Estimates for ideal, clean interfaces

At the ML-estimated r²SCAN+rVV10 level, Fe(110)/ErMg(110) shows a work of separation of 3.26 J m⁻².

According to ML-estimated r²SCAN+rVV10, MgPd(111)/InSb(111)A (remark: this method failed a lab check: work of separation) has a work of separation of 1.96 J m⁻².